These calculated values have been blurred a little, so none is exact

Formula	Space group	Case	Functional	Remark	Result
cubic Sc2O3	Ia-3, no. 206	N_O center	approximate HSE06	-	(+2/0) charge transition level above the VBM 2.17 eV
cubic ZnS	F-43m, no. 216	Ti_i diffusion, zinc-blende, charge state +1, unpaired electrons: 3	approximate HSE06	If the spin changes on the way, to 1 unpaired electrons, the barrier in r2SCAN could be as low as 1.22 eV; If the spin changes on the way, to 1 unpaired electrons, the barrier in HSE06 could be as low as 1.34 eV	3D migration barrier 1.38 eV
monoclinic ZrO2	P21/c	C on O's site next to a vacancy of O	approximate HSE06	C_O–v_O(+6) may not be converged; the host may rearrange around C_O(+4)	E_bind ((C_O–Vac_O)^{+6} from C_O^{+4} + Vac_O^{+2}, positive if bound) -0.26 eV
SiC	P63mc	Pt migration by the interstitial mechanism, 4H, charge 0	approximate HSE06	-	E_m in the (0 0 1) plane 0.56 eV
GaN	-	(S_N–S_N) defect complex	approximate HSE06	-	E_bind (neutral defects, positive if bound) -0.6 eV
ZnSe	-	Zr_i diffusion, charge state +2, unpaired electrons: 2	approximate r²SCAN	The search reached its limit of time before it had tried every likely hop, so a lower path is likelier than usual; If the spin changes on the way, to 0 unpaired electrons, the barrier in r2SCAN could be as low as 0.74 eV; If the spin changes on the way, to 0 unpaired electrons, the barrier in HSE06 could be as low as 0.90 eV	3D migration barrier 1.81 eV
cubic SiGe	F-43m, no. 216	Cr_i diffusion, ordered zinc-blende, charge state +1, unpaired electrons: 5	approximate r²SCAN	-	3D migration barrier 0.75 eV
cassiterite (SnO2)	-	Ga_Sn center	approximate HSE06	-	(0/-1) charge transition level above the VBM 0.88 eV
HfO2	Pca21	Ru migration by the interstitial mechanism, polar orthorhombic, charge +2	approximate r²SCAN	-	migration barrier along [0 0 1] 3.19 eV
tetragonal GeO2	P42/mnm, no. 136	germanium-vacancy-assisted migration of germanium-site yttrium, rutile, charge state -5	approximate r²SCAN	The guest and the vacancy have formal charges of one sign, so they may repel, and be kept together only by the definition	E_m in the (1 1 0) plane 2.56 eV
sinoite (Si2N2O)	-	(Al_Si–N_O) defect complex	approximate HSE06	-	E_bind ((Al_Si–N_O)^{-2} from Al_Si^{-1} + N_O^{-1}, positive if bound) -1.72 eV
2H-MoS2	P63/mmc	Cl on S's site next to P on S's site	approximate HSE06	-	E_bind (neutral defects, positive if bound) 1.36 eV
cubic In2O3	-	(W_In–O_i) defect complex	approximate HSE06	-	(+3/+1) charge transition level below the CBM 1.44 eV
monoclinic HfZrO4	Pc, no. 7	(C_O–F_O) defect complex, atomically ordered alloy	approximate HSE06	-	E_bind ((C_O–F_O)^{+1} from C_O^{0} + F_O^{+1}, positive if bound) -0.06 eV
MgO	Fm-3m	B on Mg's site next to Li on Mg's site	approximate HSE06	-	E_bind ((B_Mg–Li_Mg)^{+1} from B_Mg^{+1} + Li_Mg^{0}, positive if bound) 0.9 eV
C	Fd-3m	Mn migration by the interstitial mechanism, diamond-cubic, charge +1	approximate r²SCAN	-	3D migration barrier 1.92 eV